amorphous Ta74Zr17Y9 oxide by ML-r2SCAN (remark: a learned potential made the glass) → ε(0) 19.6
Hf6Zn2NiS12 in I4/mcm by ML-r2SCAN → estimated band gap 0.00 eV